Compound; Space group; Case; Method; Remark; Result
tetragonal Hf3Zr2Ga40C35; I-4m2; -; ML-r²SCAN; -; mean electron mass 0.42 electron masses
Ge0.75Si0.25/Ge0.125Si0.875 heterojunction (substrate: Ge(110)); -; -; ML-HSE06 + spin-orbit coupling; this method failed a lab check; electron barrier from the first layer into the second -0.38 eV
Mg4FeO5; I4/m; neutral O vacancy, O-rich; ML-r2SCAN+U; -; defect formation energy 6.49 eV
hexagonal NaTaO2; P63/mmc; -; ML-r2SCAN+rVV10, quasi-harmonic to first order; -; mean linear thermal expansion at 300 K by r2SCAN 8.5 10⁻⁶/K